| Compound | Theory | Remark | φBn [eV] |
|---|---|---|---|
| monolayer PdSe2 on NbSe2 | ML-r2SCAN+rVV10 with HSE06 band edges | this method failed a lab check | 1.71 |
| monolayer α-In₂Se₃ (octahedral In down)/TiC(100) interface | ML-r2SCAN+rVV10 with HSE06 band edges | this method failed a lab check | -0.37 |
| monolayer α-In₂Se₃ (octahedral In down)/Zn(10-10) interface | ML-r2SCAN+rVV10 with HSE06 band edges | this method failed a lab check | -0.49 |
| monolayer MoTe₂/WSi₂(110) interface | ML-r2SCAN+rVV10 with HSE06 band edges | this method failed a lab check | 0.55 |
| monolayer SnO/Ti(10-10) interface | ML-r2SCAN+rVV10 with HSE06 band edges | this method failed a lab check | 1.95 |
| monolayer ZrSe₂/As(01-12) interface | ML-r2SCAN+rVV10 with HSE06 band edges | this method failed a lab check | 0.23 |
| monolayer ZrS₃/Co(0001) interface | ML-r2SCAN+rVV10 with HSE06 band edges | this method failed a lab check | 0.16 |
| monolayer PbI₂/Cd(0001) interface | ML-r2SCAN+rVV10 with HSE06 band edges | this method failed a lab check | -0.31 |
| monolayer MoSe₂/RuO₂(110) interface | ML-r2SCAN+rVV10 with HSE06 band edges | this method failed a lab check | 1.40 |
| monolayer BiOI/AuAl₂(111) interface | ML-r2SCAN+rVV10 with HSE06 band edges | this method failed a lab check | -0.55 |
| monolayer SnO/V(110) interface | ML-r2SCAN+rVV10 with HSE06 band edges | this method failed a lab check | 1.65 |
| monolayer Bi₂Te₃/Ru(0001) interface | ML-r2SCAN+rVV10 with HSE06 band edges | this method failed a lab check | -0.72 |
| monolayer WSi₂N₄/RuO₂(110) interface | ML-r2SCAN+rVV10 with HSE06 band edges | this method failed a lab check | 2.06 |
| monolayer PtTe₂/Ni(111) interface | ML-r2SCAN+rVV10 with HSE06 band edges | this method failed a lab check | 1.00 |
| monolayer MoSi₂N₄/IrTe₂ interface | ML-r2SCAN+rVV10 with HSE06 band edges | this method failed a lab check | 1.37 |
| monolayer antimonene/Pd(100) interface | ML-r2SCAN+rVV10 with HSE06 band edges | this method failed a lab check | 1.02 |